A fitted model's guesses for known or invented materials (not first-principles results)

At the ML-r2SCAN level, the mercury–thallium anti-site defect pair in Hg7Tl2 intermetallic in P-31m (charge: 0) shows an energy to exchange two nearby atoms of 0.16 eV.
According to ML-r2SCAN, Ir and Sb on each other's sites in Nb3Ir6Sb5 in Pmmn (charge: 0) has an energy to exchange two nearby atoms of 2.79 eV.